Estimated by a model fitted to DFT

## orthorhombic TlF3 (010) on top of tetragonal YPO4 (110)
estimated r²SCAN+rVV10 results
interface separation energy: 1.12 J/m^2

## monoclinic MoO2 (10-1) on top of cubic Pd (100)
estimated r²SCAN+rVV10 results
interface separation energy: 1.74 J/m^2

## rhombohedral RbLuSe2 (0001) on top of cubic PbS (111)
estimated r²SCAN+rVV10 results
interface separation energy: 0.96 J/m^2

## cubic Ni3Si (111) on top of trigonal ZrSe2 (0001)
estimated r²SCAN+rVV10 results
remark: this method failed a lab check: work of separation
interface separation energy: 1.05 J/m^2

## hexagonal Cd (0001) on top of cubic DyH2 (110)
estimated r²SCAN+rVV10 results
interface separation energy: 1.15 J/m^2

## hexagonal TaB2 (10-11) on top of rhombohedral ScAlCO (10-11)
estimated r²SCAN+rVV10 results
remark: this method failed a lab check: work of separation
interface separation energy: 1.81 J/m^2

## monoclinic InNbO4 (110) on top of cubic PbS (110)
estimated r²SCAN+rVV10 results
interface separation energy: 0.71 J/m^2

## rhombohedral MoS2 (0001) on top of tetragonal ZnAl2Se4 (100)
estimated r²SCAN+rVV10 results
interface separation energy: 0.16 J/m^2

## orthorhombic PdGe (011) on top of hexagonal CdBr2 (0001) [4H polytype]
estimated r²SCAN+rVV10 results
remark: this method failed a lab check: work of separation
interface separation energy: 0.3 J/m^2

## orthorhombic TaB (111) on top of tetragonal In (101)
estimated r²SCAN+rVV10 results
interface separation energy: 2.34 J/m^2

## Au (001)/TaN-terminated ε-Fe2N-type Ta2N (11−21) interface
estimated r²SCAN+rVV10 results
remark: this method has passed no lab check, and failed one on pairs that react
work of interfacial separation per unit area: 3.5 J/m^2

## cubic RuAl (110) on top of trigonal PbSb2O6 (10-11)
estimated r²SCAN+rVV10 results
remark: this method failed a lab check: work of separation
interface separation energy: 2.21 J/m^2

## cubic LaNi2 (100) on top of cubic Rb2O (100)
estimated r²SCAN+rVV10 results
remark: this method failed a lab check: work of separation
interface separation energy: 1.14 J/m^2

## Cmcm Pd3S(001) on F-43m GaN(100)
estimated r²SCAN+rVV10 results
remark: this method failed a lab check: work of separation
interface separation energy: 3.32 J/m^2

## monoclinic Cu6Sn5 (100) on top of monoclinic ZrTe3 (001)
estimated r²SCAN+rVV10 results
interface separation energy: 0.74 J/m^2

## Pt(001) on Al2O3(11−20) (corundum structure)
estimated r²SCAN+rVV10 results
remark: this method failed a lab check: a work of adhesion's change between two substrates
work of interfacial separation per unit area: 1.45 J/m^2